Neural-network predictions (not calculations):

ML-HSE06 predicts that O24 Pb7 Sr1 Ti4 Zr4 in Fmm2, no. 42 has a predicted band-gap energy of 3.6 eV.
ML-HSE06 predicts that Ga1 N5 Na1 Sc1 Zr2 in P3m1, no. 156 has a predicted band-gap energy of 1.9 eV.